Estimates from a network trained on simulations for real and hypothetical materials (not simulated directly).

crystal; space group; case; theory; remark; result
AlP/GaSb, pseudomorphic on InAs(001); -; -; ML-HSE06 with spin–orbit coupling; this method failed a lab check; electron barrier from the first layer into the second 0.56 eV
SrF2(111) [Fm-3m]/ErNiSb(110) [F-43m]; -; -; ML-r2SCAN+rVV10 with HSE06 band edges; 4f levels left out; valence offset (film less substrate) -6.78 eV
La6PtO12; R-3, no. 148; -; ML-r2SCAN; -; mean lattice thermal conductivity with one isotope of each element at 300 K by the Boltzmann equation in r2SCAN 3.23 W/(m K)
Tl2AgICl6; C2/m; -; ML-r2SCAN+rVV10; -; mean electron effective mass 0.59 electron masses
MgRh2Si2; I4/mmm; neutral Rh vacancy, Rh-rich; ML-r2SCAN; -; formation energy 2.61 eV
BaIn2Se2S2; C2, no. 5; calculated at 300 K; ML-r2SCAN+rVV10; -; isotopically pure lattice thermal conductivity 1.55 W/(m K)
amorphous Nb47Se36Te17; -; -; ML-r2SCAN; a learned potential made the glass; static dielectric constant 19.2
amorphous Si98Zn2 oxide; -; -; ML-r2SCAN; a learned potential made the glass; static dielectric constant 3.84
AgCu4I3Br2; C2221, no. 20; -; ML-HSEsol; -; static dielectric constant 6.21
amorphous Sb65P14Te15S6; -; -; ML-r2SCAN+rVV10; a learned potential made the glass; density 5.68 g/cm³
YPtSn; Pnma, no. 62; -; ML-r2SCAN; -; plasma frequency 3.97 eV
CdMgSbAs; Pca21, no. 29; -; ML-r2SCAN; -; shear modulus 22.3 GPa
Mg3Pa2TaO3(101) slab; I4/mmm, no. 139; -; ML-r2SCAN; -; surface energy 1.34 J/m²
Ba4FeTaO8(132) slab; Cmmm, no. 65; -; ML-r2SCAN; -; ionization potential 2.69 eV
aluminum calcium oxide glass (Al0.91Ca0.09O1.455); -; -; ML-r2SCAN+rVV10; a learned potential made the glass; density 3.10 g/cm³
Ge-Se-S glass (35 at.% Se and 7 at.% S, balance Ge); -; -; ML-r2SCAN with HSE06's shift; "a learned potential made the glass; this method failed a lab check"; predicted Tauc gap 0.60 eV
silicon aluminum titanium oxide glass (Al/(Si+Al+Ti) = 0.25, Ti/(Si+Al+Ti) = 0.13); -; -; ML-r2SCAN; a learned potential made the glass; formation energy -2.98 eV/atom
TiAg8Mo2Pd2; P2/m, no. 10; one silver and one titanium atom with their lattice sites swapped, charge: 0; ML-r2SCAN; -; energy to exchange two nearby atoms 0.26 eV
CuS2(100) [Pa-3]/ScN(100) [Fm-3m]; -; -; ML-r2SCAN+rVV10 with HSE06 band edges; this method failed a lab check; electron barrier 0.80 eV
CuZn(110) in contact with V2C(111); -; -; ML-r2SCAN+rVV10; this method failed a lab check; work of separation 2.99 J/m²
lithium hexafluoroantimonate; R-3, no. 148; Pb on the Sb site (Pb_Sb); ML-DD-RSH-CAM; further charges may be stable; transition level above valence band (0/-1) 5.56 eV
Ca3Pd(310) slab; Pm-3n, no. 223; -; ML-PBEsol; -; work function 2.82 eV
Pb2NiOsO6(100) slab; C2/m, no. 12; -; ML-RPBE; -; adsorption energy of H by RPBE -0.65 eV
Ti2Nb3Al6(001) slab; Amm2, no. 38; -; an ML model of the study of adsorption in HSE06 (starting from r2SCAN's structures); -; adsorption energy of S by HSE06 -2.71 eV
La2SeS2; P-3m1, no. 164; -; ML-r2SCAN; -; static dielectric constant 16.9
B2Ag(PO4)2; C2/m, no. 12; -; ML-HSE06; -; predicted band gap 3.35 eV
HgxZn1−xSe (x = 0.1875)/InAs, pseudomorphic on GaSb(001); -; -; ML-HSE06 with spin–orbit coupling; this method failed a lab check; hole barrier from the first layer into the second -0.39 eV
Li3YMg4; Im-3m, no. 229; -; ML-r2SCAN; -; plasma energy in r2SCAN 4.63 eV
Zn4Cd6Te5Se5; C2/c, no. 15; -; ML-r2SCAN+rVV10; -; mean lattice thermal conductivity with one isotope of each element at 300 K by the Boltzmann equation in r2SCAN 2.72 W/(m K)
SnGe2(BO3)2; P21/c, no. 14; -; ML-HSE06; -; formation energy -1.80 eV per atom
K3Sn4(CN2)8; P-3m1, no. 164; -; ML-r2SCAN; -; bulk modulus 38.6 GPa
BaFeC(203) slab; P4/nmm, no. 129; -; ML-PBEsol; -; surface energy 0.66 J/m²